Formula	Symmetry	Theory	Remark	Result
amorphous Si75La22Sr3 oxide	-	ML-r2SCAN+rVV10	a learned potential made the glass	mass density (ρ) 3.4 g/cm³
Y4Ge2BiSbSe	C2221	ML-r2SCAN+rVV10	-	plasma frequency ω_p 2.0 eV